crystal	method	remark	estimated Tauc-plot optical bandgap [eV]
amorphous Ge34Ag21S30Te15	ML-r2SCAN with HSE06's shift	a learned potential made the glass; this method failed a lab check	0.66
non-crystalline 28.2Al2O3-35.9MgO-35.9HfO2 (mol%)	ML-r2SCAN with HSE06's shift	a learned potential made the glass; this method failed a lab check	5.74
amorphous Sn38As15Sb47	ML-r2SCAN with HSE06's shift	a learned potential made the glass; this method failed a lab check	0.27
non-crystalline 52HfO2-43SiO2-5TiO2 (mol%)	ML-r2SCAN with HSE06's shift	a learned potential made the glass; this method failed a lab check	4.79
non-crystalline 48.1TiO2-44.9BaO-7Ta2O5 (mol%)	ML-r2SCAN with HSE06's shift	a learned potential made the glass; this method failed a lab check	4.67
non-crystalline Ge15As19Se66	ML-r2SCAN with HSE06's shift	a learned potential made the glass; this method failed a lab check	1.73
non-crystalline Si0.74W0.26O1.672N0.392	ML-r2SCAN with HSE06's shift	a learned potential made the glass; this method failed a lab check	3.92
non-crystalline 50.9TeO2-24.2Al2O3-24.8TiO2 (mol%)	ML-r2SCAN with HSE06's shift	a learned potential made the glass; this method failed a lab check	3.85
non-crystalline Sb45Ca15Si12Te28	ML-r2SCAN with HSE06's shift	a learned potential made the glass; this method failed a lab check	0.72
non-crystalline Sb42S25Se33	ML-r2SCAN with HSE06's shift	a learned potential made the glass; this method failed a lab check	1.47
non-crystalline Si0.65Y0.31B0.04O1.01N0.544	ML-r2SCAN with HSE06's shift	a learned potential made the glass; this method failed a lab check	4.85
non-crystalline Sb8Ge19Ti5Se68	ML-r2SCAN with HSE06's shift	a learned potential made the glass; this method failed a lab check	1.64
non-crystalline 50.4La2O3-45TiO2-4.7Y2O3 (mol%)	ML-r2SCAN with HSE06's shift	a learned potential made the glass; this method failed a lab check	4.70
amorphous Ge47Sb14Te39	ML-r2SCAN with HSE06's shift	a learned potential made the glass; this method failed a lab check	0.33
amorphous Te50Fe36Zr14 oxide	ML-r2SCAN with HSE06's shift	a learned potential made the glass; this method failed a lab check	3.64
non-crystalline 86HfO2-14ZnO (mol%)	ML-r2SCAN with HSE06's shift	a learned potential made the glass; this method failed a lab check	5.31
non-crystalline Si0.71Al0.29O1.565N0.193	ML-r2SCAN with HSE06's shift	a learned potential made the glass; this method failed a lab check	6.16
non-crystalline 63.9La2O3-19.7TiO2-16.4SiO2 (mol%)	ML-r2SCAN with HSE06's shift	a learned potential made the glass; this method failed a lab check	4.78
non-crystalline 43.6TeO2-35.2MgO-12.7Nb2O5-8.5La2O3 (mol%)	ML-r2SCAN with HSE06's shift	a learned potential made the glass; this method failed a lab check	4.00
non-crystalline 44.3ZrO2-24.9HfO2-22.7TiO2-8.1La2O3 (mol%)	ML-r2SCAN with HSE06's shift	a learned potential made the glass; this method failed a lab check	4.49
non-crystalline 53Ta2O5-47Y2O3 (mol%)	ML-r2SCAN with HSE06's shift	a learned potential made the glass; this method failed a lab check	4.96
amorphous Mo71La29 oxide	ML-r2SCAN with HSE06's shift	a learned potential made the glass; this method failed a lab check	4.19
non-crystalline Sn59Zr13Te28	ML-r2SCAN with HSE06's shift	a learned potential made the glass; this method failed a lab check	0.59
amorphous Si80B13Al7 oxide	ML-r2SCAN with HSE06's shift	a learned potential made the glass; this method failed a lab check	7.81